A machine-learned model estimated all of the following values to approximate the stated functional; they are not calculations or measurements. Some random noise has been added.

Here the cluster binding energy (isolated neutral vacancy and dopants minus the neutral cluster) for a cluster of one Be and three Al substituted next to a vacancy in diamond-cubic Ge (Fd-3m, cubic) is given by ML-estimated HSE as about 2.03 eV.
Q: What is the ML-estimated HSE E_bind (neutral pair from neutral constituents, positive if bound) for the Ni_Si–Ca_Si pair in silicon? A: 2.0 eV.
The predicted interstitial trapping energy (energy before capture minus energy after, neutral charge states throughout) for the defect in diamond-cubic germanium (Fd3̄m) made by adding an interstitial Au atom to a single Zn3V defect, using ML-estimated HSE, is 3.7 eV.
The binding energy (positive if they attract) (between neutral defects) for the H_i–Mg_Si pair in zinc-blende Si0.5Ge0.5 (alloy with ordered site occupancy), according to ML-estimated HSE, is about 2.0 eV.
Estimated binding energy (neutral defects, energy cost of separating the pair) for the Hf-P pair (Hf$_{i}$–P$_{Ge}$) in diamond-cubic germanium (ML-estimated HSE): 0.6 eV.
Modelling a single Ge2As2V defect in diamond cubic elemental silicon with ML-estimated HSE, one finds that the total association energy (energy released when the vacancy and all dopants come together, all species neutral) is about 4.7 eV.
Based on ML-estimated HSE, the E_bind (neutral pair from neutral constituents, energy cost of separating the pair) for an interstitial tungsten atom neighboring an interstitial niobium atom in zincblende SiGe (ordered mixed crystal) is estimated at 1.2 eV.
The ML-estimated HSE functional places the binding energy (positive if they attract) (between neutral defects) for the gold interstitial neighboring the nitrogen interstitial in Si (silicon) at 1.5 eV.
Turning to the InV cluster in diamond cubic Si (Fd-3m) with the F_i defect attached, the ML-estimated HSE incremental binding energy (separate cluster and interstitial minus the combined complex, all neutral) amounts to 2.29 eV.
